PaAs$_2$ in P4/nmm
functional: ML-r2SCAN meta-GGA
CIELAB lightness: 77.6